# Learned estimates of DFT results for known or invented materials

We ran ML-r2SCAN on Al1 Ga2 O12 V3 (P-1) and found that its hole effective mass m_p* is 6.5 m0.